a-SiO$_2$/(Cs,Sr)O$_x$/a-HfO$_2$ (Cs:Sr = 50:50 in the interlayer) was studied in ML-DFT (r2SCAN) (remark: a learned potential made the glass; this method failed a lab check; the HfO2 is largely crystalline), where its V$_{th}$ shift equals -1.793 V. Within ML-DFT (r2SCAN), amorphous SiO2/HfO2 with an oxide layer of 50% Ge and 50% Ra (remark: a learned potential made the glass; this method failed a lab check; the HfO2 is largely crystalline) is found to have a V$_{th}$ shift of -0.783 V. a-SiO$_2$/(Al,La)O$_x$/a-HfO$_2$ (Al:La = 50:50 in the interlayer) was studied in ML-DFT (r2SCAN) (remark: a learned potential made the glass; this method failed a lab check; the HfO2 is largely crystalline), where its V$_{th}$ shift equals -0.351 V. an amorphous SiO$_2$–HfO$_2$ dielectric stack incorporating an interlayer of zirconium oxide was studied in ML-DFT (r2SCAN) (remark: a learned potential made the glass; this method failed a lab check; the HfO2 is largely crystalline), where its V$_{th}$ shift equals -0.091 V.